Surrogate-model predictions (not simulated directly):

Nb$_{8}$Sb$_{5}$ [Amm2, no. 38]
functional: ML-DFT (r2SCAN)
estimated VBM–CBM gap: 0.00 eV

crystalline Ta$_{3}$NbC$_{4}$ on an a-HfO$_{2}$ substrate
functional: ML-DFT (r2SCAN)
remark: a learned potential made the glass; this method failed a lab check
WF_eff: 3.95 eV

Ba3Sr3Si2Ge4O18 [Fm-3m]
functional: ML-r2SCAN+U
remark: without LO-TO splitting
highest-frequency Γ mode without LO–TO splitting: 845 cm⁻¹

V$_{4}$BiTe$_{4}$Se$_{3}$ [P$\bar{3}$m1, no. 164]
functional: ML-DFT (r2SCAN)
bulk modulus B$_{0}$: 33.6 GPa

Sr2NdAl2Ga3O11 [R3m], at 300 K
functional: ML-DFT (r2SCAN)
isotopically pure lattice thermal conductivity: 2.62 W/m·K

Cd dissolved in Co at 550 K
functional: ML-DFT (r2SCAN)
Gibbs free energy of grain boundary segregation: -0.68 eV

C9H20LiN3O2S [P-1]
functional: ML-hybrid DFT (HSE06)
estimated VBM–CBM gap: 4.90 eV

(100)-oriented Na$_{2}$SrV$_{4}$O$_{12}$ surface [P4/nbm, no. 125]
functional: ML-DFT (r2SCAN)
surface formation energy: 0.48 J/m2

Sc36Al6In3IrRh2 [P4/mmm]
functional: ML-DFT (r2SCAN)
bulk modulus B$_{0}$: 71 GPa

Sc$_{5}$Ni$_{4}$Ru [P4/mmm, no. 123]
functional: ML-DFT (r2SCAN)
intraband plasma frequency: 5.10 eV

(La$_{2}$O$_{3}$)$_{0.418}$(ZrO$_{2}$)$_{0.312}$(TiO$_{2}$)$_{0.27}$ glass
functional: ML-r2SCAN+rVV10
remark: a learned potential made the glass
gravimetric density: 5.74 g/cm3

Al$_{3}$NbO$_{6}$ [P2$_{1}$/m, no. 11]
functional: ML-DFT (r2SCAN)
electronic part of the relative permittivity at the r²SCAN level: 4.52